RhPd₂BiAg₂F₁₂ in No. 1 was studied in ML-r2SCAN and HSE06, where its highest polar longitudinal frequency equals 573 cm-1.